two-layer MoCdSO₆ slab; ML-r2SCAN+rVV10 (remark: this method failed a lab check); W_sep: 0.452 J/m^2
bilayer CdCl2 (group 166); ML-r2SCAN+rVV10 (remark: this method failed a lab check); W_sep: 0.181 J/m^2
two-layer As₂SeO₆ slab; ML-r2SCAN+rVV10 (remark: this method failed a lab check); W_sep: 0.372 J/m^2
two-layer HfGeS slab; ML-r2SCAN+rVV10 (remark: this method failed a lab check); W_sep: 0.437 J/m^2
two-layer La₂PBr₂ slab; ML-r2SCAN+rVV10 (remark: this method failed a lab check); W_sep: 0.203 J/m^2
two-layer Nb₃TeCl₇ slab; ML-r2SCAN+rVV10 (remark: this method failed a lab check); W_sep: 0.235 J/m^2
two-layer GeI₂ slab; ML-r2SCAN+rVV10 (remark: this method failed a lab check); W_sep: 0.202 J/m^2
two-layer LiP₂O₂Br₆ slab; ML-r2SCAN+rVV10 (remark: this method failed a lab check); W_sep: 0.174 J/m^2